Estimates for ideal, clean interfaces

formula  method  remark  work of separation [J/m²]
P4_2/mnm CrO2 (110) grown on I4/mmm Ba2HfS4 (110)  ML-predicted r2SCAN+rVV10  this method failed a lab check: work of separation  1.32